Surrogate-model predictions

surrogate r2SCAN+rVV10 gives a NiSb$_2$(010) (Pnnm)/Rh(110) (Fm-3m) stack an ideal work of separation of 3.25 J/m^2.
surrogate r2SCAN+rVV10 predicts that P42/mnm Ti2N(210) on F-43m AlP(110) (remark: this method failed a lab check: work of separation) has an ideal work of separation of 2.48 J/m^2.
surrogate r2SCAN+rVV10 predicts that Im-3m W(111) on P-6m2 TaN(10-11) has an ideal work of separation of 5.38 J/m^2.
surrogate r2SCAN+rVV10 predicts that an Ag(100) (Fm-3m)/HfPdSn(110) (F-43m) stack (remark: this method failed a lab check: work of separation) has an ideal work of separation of 2.35 J/m^2.
surrogate r2SCAN+rVV10 predicts that a ZnTe(111)A (F-43m)/InP(111)A (F-43m) stack has an ideal work of separation of 1.08 J/m^2.
surrogate r2SCAN+rVV10 gives a Dy(10-10) (P6$_3$/mmc)/La$_3$TaO$_7$(001) (Cmcm) stack (remark: this method failed a lab check: work of separation) an ideal work of separation of 2.23 J/m^2.
surrogate r2SCAN+rVV10 gives I4/mmm Pt2Si(112) on Pnma CuSbS2(001) (remark: this method failed a lab check: work of separation) an ideal work of separation of 1.15 J/m^2.
surrogate r2SCAN+rVV10 gives a SrHg(110) (Pm-3m)/LaInO$_3$(110) (Pnma) stack (remark: this method failed a lab check: work of separation) an ideal work of separation of 1.69 J/m^2.
surrogate r2SCAN+rVV10 gives a Ta$_2$N(10-10) (P-31m)/YCo$_5$(10-10) (P6/mmm) stack an ideal work of separation of 4.39 J/m^2.
surrogate r2SCAN+rVV10 predicts that P-6m2 WC(10-11) on Fm-3m Ni(111) has an ideal work of separation of 4.63 J/m^2.
surrogate r2SCAN+rVV10 predicts that a MoSi$_2$(110) (I4/mmm)/Ni$_3$Sn$_4$(001) (C2/m) stack has an ideal work of separation of 2.67 J/m^2.
surrogate r2SCAN+rVV10 predicts that R32 Ni3Se2(10-11) on R-3m Ba3As2O8(0001) (remark: this method failed a lab check: work of separation) has an ideal work of separation of 0.32 J/m^2.